Estimated by a model fitted to DFT

Formula	Method	Remark	Work of separation [J/m²]
P4/nmm TaMoN(001) on P4/mbm Mo3B2(100)	ML-estimated r2SCAN+rVV10	-	3.62
ScAl₃(110)/SmRh(110) stack	ML-estimated r2SCAN+rVV10	-	2.71
Pt₃Ge(112)/LaTaO₄(001) stack	ML-estimated r2SCAN+rVV10	this method failed a lab check: work of separation	1.27
TiAl₃(112)/LiB₃O₅(210) stack	ML-estimated r2SCAN+rVV10	this method failed a lab check: work of separation	0.97
CuZn(110) on Nb-ended Nb2AlC(0001) (211 MAX structure)	ML-estimated r2SCAN+rVV10	this method has passed no lab check, and failed one on pairs that react	4
InF₃(01-12)/K₃Sb(0001) stack	ML-estimated r2SCAN+rVV10	-	0.99
TiAl(001)/BaNb₂O₆(021) stack	ML-estimated r2SCAN+rVV10	this method failed a lab check: work of separation	1.41
P-3m1 PtSe2(0001) on Pm-3m Ca3SnO(110)	ML-estimated r2SCAN+rVV10	this method failed a lab check: work of separation	0.98
Pnnm FeSe2(101) on I-4 ZnGa2Te4(100)	ML-estimated r2SCAN+rVV10	-	0.49
RuAl(110)–GeO₂(110) (rutile structure) interface	ML-estimated r2SCAN+rVV10	this method failed a lab check: a work of adhesion's change between two substrates	1.65
HfSi(210)/tetragonal MoO₂(100) stack	ML-estimated r2SCAN+rVV10	-	1.91
Pm-3m PbTiO3(100) on Fm-3m Xe(110)	ML-estimated r2SCAN+rVV10	-	0.19
VNi₃(112)/Sb₂Te₃(0001) stack	ML-estimated r2SCAN+rVV10	this method failed a lab check: work of separation	1.79
Ni(001)–HfSi₂(111) (C49 structure) interface	ML-estimated r2SCAN+rVV10	this method has passed no lab check, and failed one on pairs that react	4.72
ScSb(100)/YCu₅(0001) stack	ML-estimated r2SCAN+rVV10	-	2.09
Co₂MnGa(110)/Pd₄Se(100) stack	ML-estimated r2SCAN+rVV10	-	3.85